Estimated by a model fitted to DFT

Within ML-predicted HSE06, one Ga atom in place of a host P atom as a nearest neighbour of the Be_i defect in cubic InP (F-43m) (remark: shallow levels aren't counted) is found to have a E(+2/+1) − E_VBM of 0.25 eV. An interstitial C atom and Ni occupying one Si site side by side in diamond cubic Si (Fd-3m) was studied in ML-estimated HSE06, where its complex binding energy with E_F at the valence band's top equals 1.21 eV. Within surrogate HSE06, an I atom occupying a S site next to Mo in place of one W atom in tungstenite (WS2) (P63/mmc) is found to have an energy gain upon I_S(+1) + Mo_W(0) → I_S–Mo_W(+1) of -0.06 eV. Within estimated HSE06, interstitial Au atoms carrying total charge +1 in ZrO2 (monoclinic) is found to have a hopping barrier for long-range diffusion of 2.29 eV. Sr migration by the interstitial mechanism in Al2O3 (C2/m) (θ-phase, charge +2) was studied in ML-r2SCAN, where its migration enthalpy equals 1.06 eV. Within surrogate HSE06, Li substituting for Si immediately neighbouring the K_i defect in alpha-quartz SiO2 (P3221) is found to have a binding energy (positive if they attract) (Li_Si(0) + K_i(+1) → Li_Si–K_i(+1)) of 1.83 eV. Within ML-HSE06, Al on the Ga site next to interstitial C in β-Ga2O3 (remark: shallow levels aren't counted) is found to have a ε(+1/0) − E_V of 3.34 eV. Within ML-estimated HSE06, one C atom in place of a host Ga atom in the first coordination shell of the Na_i defect in wurtzite GaN is found to have an energy lowering upon pairing, C_Ga(+1) + Na_i(+1) → C_Ga–Na_i(+2) of 0.24 eV. The nearest-neighbour configuration of Ga at a site normally held by W and the Se_W substitutional defect in bulk 2H-WSe2 was studied in ML-HSE06, where its energy gain upon Ga_W(+1) + Se_W(0) → Ga_W–Se_W(+1) equals 0.37 eV. Within ML-HSE06, the first-neighbour pair formed by substitutional Y on the Si site and a single Ti atom replacing Si in β-Si3N4 is found to have a complex binding energy for total charge -2 of -0.53 eV. A C interstitial paired with a Fe interstitial in 4H-SiC was studied in ML-HSE06, where its fixed-charge binding energy for C_i(-1) + Fe_i(0) → C_i–Fe_i(-1) equals 2.07 eV. Vacancy-mediated K_Ta (V_Ta partner) in TaN (P-6m2) (WC-type) was studied in ML-predicted r2SCAN, where its energy barrier for diffusion (excluding formation) equals 3.85 eV. Within ML-estimated HSE06, substitutional titanium on the zirconium sublattice beside arsenic replacing a zirconium atom in HfZrO4 (Pc) (an ordered alloy) (remark: shallow levels aren't counted) is found to have a -2/-4 ionization level above the VBM of 4.84 eV. Within ML-estimated HSE06, substitutional Be on the Hf site immediately neighbouring the Ca_Hf substitutional defect in monoclinic HfO2 (P21/c) is found to have a pair binding energy for a Fermi level at mid-gap of -0.43 eV. Within ML-predicted HSE06, diffusing Ru interstitials carrying total charge +2 in C (diamond-cubic) is found to have a migration barrier of 3.65 eV. The Pd interstitial in charge state +2 in LaAlO3 (rhombohedral) was studied in ML-estimated r2SCAN, where its activation energy for migration equals 2.19 eV. Within surrogate HSE06, a Zr_Mg substitution beside Li replacing a Mg atom in rock-salt MgO is found to have a binding energy for all-neutral constituents of 5.78 eV. Within estimated HSE06, the nearest-neighbour pair of Sr on the Be sublattice and the H interstitial in α-BeO (remark: shallow levels aren't counted) is found to have a E_C − ε(+2/+1) of 9.47 eV. Within ML-predicted r2SCAN, the +1 state of mobile interstitial Ni in AlN (wurtzite) is found to have an energy barrier for diffusion (excluding formation) of 1.01 eV. Within ML-predicted HSE06, manganese replacing a germanium atom beside substitutional aluminum on the germanium sublattice in diamond-cubic Ge (Fd-3m) is found to have a binding energy (positive if they attract) (Al_Ge(-1) + Mn_Ge(0) → Al_Ge–Mn_Ge(-1)) of 0.16 eV. Interstitial Cu as a nearest neighbour of a single As atom replacing O in bixbyite Y2O3 was studied in estimated HSE06 (remark: shallow levels aren't counted), where its +3/+2 ionization level above the VBM equals 1.75 eV. Ga substituting for In immediately neighbouring a vacancy on the In sublattice in bixbyite In2O3 was studied in ML-predicted HSE06, where its binding energy for E_F pinned at mid-gap equals 0.35 eV. Within estimated HSE06, the Na-on-Cd substitution and a single Ag atom replacing Cd side by side in zinc-blende CdTe (F-43m) (remark: shallow levels aren't counted) is found to have a location of ε(0/-1) above the valence band edge of 0.09 eV. Within surrogate HSE06, O on N's site next to Ti on B's site in hexagonal BN is found to have a neutral-state association energy of 3.07 eV. Within surrogate HSE06, a complex of O on the F sublattice and the Ag_Ca substitutional defect at nearest-neighbour separation in CaF2 (Fm-3m) (remark: shallow levels aren't counted) is found to have a +1/0 thermodynamic level (from VBM) of 1.86 eV. A vacancy of In next to interstitial Li in In0.5Ga0.5As, with In and Ga in alternate (001) planes (the real alloy is mostly random) was studied in ML-estimated HSE06, where its binding energy (positive if they attract) (v_In(-2) + Li_i(+1) → v_In–Li_i(-1)) equals 0.98 eV. Interstitial tantalum diffusion in GaP (F-43m) (zinc-blende, charge 0) was studied in estimated HSE06, where its activation energy for migration equals 1.67 eV. Ge on Mo's site next to Zn on Mo's site in 2H-MoS2 (P63/mmc) was studied in estimated HSE06, where its pair binding energy (Ge_Mo(-1) + Zn_Mo(-1) → Ge_Mo–Zn_Mo(-2)) equals 0.22 eV. I_O with a neighbouring V_O [+3] in TiO2 (rutile) was studied in ML-estimated HSE06, where its hopping barrier for long-range diffusion equals 1.91 eV. Selenium at an oxygen site beside nitrogen at an oxygen site in rutile GeO2 (P42/mnm) was studied in surrogate HSE06 (remark: shallow levels aren't counted), where its thermodynamic +2/+1 level above the valence band equals 0.99 eV. Within ML-estimated HSE06, a nearest-neighbor pair of a Cu_i interstitial and Re on the Zn site in wurtzite ZnO (P63mc) is found to have an association energy for Re_Zn(+1) + Cu_i(+1) → Re_Zn–Cu_i(+2) of -0.24 eV. The nearest-neighbour configuration of one O atom in place of a host Si atom and the Ru-on-Ge substitution in zinc-blende SiGe (an ordered alloy) was studied in estimated HSE06 (remark: shallow levels aren't counted), where its ε(+2/+1) − E_V equals 0.19 eV.